Estimates for ideal, clean interfaces

* Al3Sc(111)/B-ended ReB2(0001) interface: ML-r2SCAN+rVV10 (remark: this method has passed no lab check, and failed one on pairs that react) work of separation 2.51 J/m²